# Predictions of a model fitted to DFT for real and hypothetical materials (not first-principles results)

When P-doped Ni at 500 K is calculated with ML-DFT (r2SCAN), the free energy of grain boundary segregation is -1.1 eV. We ran ML-r2SCAN with hybrid band edges on a-Sr₀.₇Ga₀.₃O₁.₁₅ in contact with tungsten disulfide monolayer (remark: a learned potential made the glass; this method failed a lab check) and found that its electron injection barrier is 2.7 eV.